Estimates for ideal, clean interfaces

P63/mmc MoTe2(0001) on R-3m KPrS2(10-14) by ML-predicted r²SCAN+rVV10 → ideal work of separation 0.32 J/m^2
Pnma GaO2H(100) on Aea2 Si2CN4(100) by ML-predicted r²SCAN+rVV10 → ideal work of separation 1.37 J/m^2
Fm-3m NdTe(100) on P4/nmm ZrS(001) by ML-predicted r²SCAN+rVV10 → ideal work of separation 0.76 J/m^2
P4/mmm Sr2Nb5O9(001) on P-4m2 InGaSb2(001) [zincblende (100)] by ML-predicted r²SCAN+rVV10 (remark: this method failed a lab check: work of separation) → ideal work of separation 1.08 J/m^2
PtGe2(110)/BeSe(110) by ML-predicted r²SCAN+rVV10 (remark: this method failed a lab check: work of separation) → ideal work of separation 0.39 J/m^2
Nb2GaC(0001)/TiSe2(0001) by ML-predicted r²SCAN+rVV10 → ideal work of separation 2.59 J/m^2
AgMg(110)/TaN-terminated ε-Fe2N-structured Ta2N(−12−11) by ML-predicted r²SCAN+rVV10 (remark: this method has passed no lab check, and failed one on pairs that react) → ideal work of separation 2.31 J/m^2
P63/mmc NiSb(0001) on Im-3m Nb(100) by ML-predicted r²SCAN+rVV10 → ideal work of separation 4.62 J/m^2
P4/nmm Ta2Se(001) on I41/amd Mo2N(001) by ML-predicted r²SCAN+rVV10 → ideal work of separation 1.15 J/m^2
Sn(100)/spinel-structured MgGa2O4(001) by ML-predicted r²SCAN+rVV10 (remark: this method failed a lab check: a work of adhesion's change between two substrates) → ideal work of separation 0.44 J/m^2
Pm-3m HoRh(111) on P6/mmm HfB2(10-11) by ML-predicted r²SCAN+rVV10 → ideal work of separation 3.57 J/m^2
Mn5Ge3(10-10)/ZrGeO4(001) by ML-predicted r²SCAN+rVV10 (remark: this method failed a lab check: work of separation) → ideal work of separation 1.06 J/m^2
BaZrN2(001)/rhombohedral GeTe(11-20) by ML-predicted r²SCAN+rVV10 → ideal work of separation 0.59 J/m^2
SrMg2As2(10-11)/SrS(100) by ML-predicted r²SCAN+rVV10 → ideal work of separation 0.88 J/m^2
Cu2GeTe3(010)/FePt(101) by ML-predicted r²SCAN+rVV10 → ideal work of separation 1.56 J/m^2
IrSi(101)/Ti4O5(100) by ML-predicted r²SCAN+rVV10 → ideal work of separation 2.98 J/m^2
P63/mmc Ru(10-10) on P63/mmc Ti(10-10) by ML-predicted r²SCAN+rVV10 → ideal work of separation 5.98 J/m^2
Cmcm ZrSi2(010) on I41/a AgTcO4(001) by ML-predicted r²SCAN+rVV10 (remark: this method failed a lab check: work of separation) → ideal work of separation 2.9 J/m^2
LaSb(100)/GeS(100) by ML-predicted r²SCAN+rVV10 (remark: this method failed a lab check: work of separation) → ideal work of separation 0.66 J/m^2
Fm-3m Ag(111) on Pnma Ca3AsN(110) by ML-predicted r²SCAN+rVV10 (remark: this method failed a lab check: work of separation) → ideal work of separation 0.98 J/m^2
AuSn(10-11)/AlP(110) by ML-predicted r²SCAN+rVV10 (remark: this method failed a lab check: work of separation) → ideal work of separation 1.08 J/m^2
NiGe(001)/cubic HfO2(110) by ML-predicted r²SCAN+rVV10 (remark: this method failed a lab check: work of separation) → ideal work of separation 1.06 J/m^2
CuSe2(001)/YOF(01-12) by ML-predicted r²SCAN+rVV10 (remark: this method failed a lab check: work of separation) → ideal work of separation 0.46 J/m^2
Ru2Si(010)/V2AlC(10-10) by ML-predicted r²SCAN+rVV10 → ideal work of separation 2.81 J/m^2
Pb(111)/anti-CdI2-structured Nb2C(0001) by ML-predicted r²SCAN+rVV10 (remark: this method has passed no lab check, and failed one on pairs that react) → ideal work of separation 2.65 J/m^2
Al(111)/SrNb4O6(001) by ML-predicted r²SCAN+rVV10 → ideal work of separation 0.94 J/m^2
YScO3(100)/rhombohedral LaAlO3(11-20) by ML-predicted r²SCAN+rVV10 → ideal work of separation 3.48 J/m^2
P21/m MoTe2(001) on R-3m B6As(01-12) by ML-predicted r²SCAN+rVV10 (remark: this method failed a lab check: work of separation) → ideal work of separation 0.67 J/m^2
Pnma Cr3C2(101) on P63/mmc Ru2B3(10-10) by ML-predicted r²SCAN+rVV10 → ideal work of separation 5.12 J/m^2
P63mc MgTe(10-10) on C2/c SrAl4O7(110) by ML-predicted r²SCAN+rVV10 → ideal work of separation 1.36 J/m^2
Pbcn W2C(111) on P21 Te2O5(100) by ML-predicted r²SCAN+rVV10 (remark: this method failed a lab check: work of separation) → ideal work of separation 3.63 J/m^2
Zr(0001)/Al-terminated 211 MAX-structured Nb2AlC(0001) by ML-predicted r²SCAN+rVV10 (remark: this method has passed no lab check, and failed one on pairs that react) → ideal work of separation 3.67 J/m^2